Machine-learning estimates, not calculations

hexagonal Mg(10-10)/B2 PrMg(110) by ML-estimated r2SCAN+rVV10 => work of separation 1.52 J/m²
fcc Pt(111)/cubic LaCd(111) by ML-estimated r2SCAN+rVV10 => work of separation 3.86 J/m²
tetragonal Nb3B2(111)/bcc W(110) by ML-estimated r2SCAN+rVV10 => work of separation 5.37 J/m²
Pm-3m ZrIr3(110) on P63/mmc Ta2AlC(0001) by ML-estimated r2SCAN+rVV10 => work of separation 6.4 J/m²
cubic ScAl3(110)/tetragonal LaCuOSe(102) by ML-estimated r2SCAN+rVV10 (remark: this method failed a lab check: work of separation) => work of separation 1.55 J/m²
InTaO4(010) (wolframite structure)/Zr(0001) interface by ML-estimated r2SCAN+rVV10 (remark: this method failed a lab check: a work of adhesion's change between two substrates) => work of separation 3.21 J/m²
P63/mmc Ti2AlN(0001) on Pm-3m HfRu(111) by ML-estimated r2SCAN+rVV10 => work of separation 4.9 J/m²
trigonal Sb2Te(0001)/anti-ThCr2Si2-type La2BiO2(101) by ML-estimated r2SCAN+rVV10 => work of separation 0.93 J/m²